Estimates for ideal, clean interfaces

formula	theory	remark	work of separation [J/m²]
I41/amd ThCl4(101) on P42/mnm MgH2(101)	estimated r²SCAN+rVV10	-	0.38
Pa-3 PdSb2(110) on Fm-3m SrSe(100)	estimated r²SCAN+rVV10	this method failed a lab check: work of separation	0.62
Ru(0001) on HfSi₂(021)	estimated r²SCAN+rVV10	-	4.62
MgB₂(101̄1) on Y₅Si₃(101̄0)	estimated r²SCAN+rVV10	-	2.99
Cu(111) on MgGeO₃(110)	estimated r²SCAN+rVV10	this method failed a lab check: work of separation	0.82
ScAs(100) on HfRu(110)	estimated r²SCAN+rVV10	-	2.4
Fm-3m Ir(111) on Pnma InSbS3(001)	estimated r²SCAN+rVV10	this method failed a lab check: work of separation	1.74
Fm-3m LaTe(100) on P-4m2 InGaSb2(001) [zincblende (100)]	estimated r²SCAN+rVV10	this method failed a lab check: work of separation	1.34
Zr₅Te₄(110) on ZrW₂(100)	estimated r²SCAN+rVV10	-	2.31
P63/mcm Nb5N6(10-10) on Fm-3m Ag(100)	estimated r²SCAN+rVV10	-	2.24
NbP(001) on CoAl(110)	estimated r²SCAN+rVV10	-	4.18
Os(101̄0) on Ag₂ZnSnS₄(001)	estimated r²SCAN+rVV10	this method failed a lab check: work of separation	1.58
LuIr₂(111) on ThNiSn(110)	estimated r²SCAN+rVV10	this method failed a lab check: work of separation	3.51
SrMg₂Bi₂(101̄1) on CaH₂(011)	estimated r²SCAN+rVV10	-	0.99
TiAl₃(101) on PrHg(111)	estimated r²SCAN+rVV10	-	2.47
R-3c Ti2O3(01-12) on F-43m SiC(110)	estimated r²SCAN+rVV10	this method failed a lab check: work of separation	2.35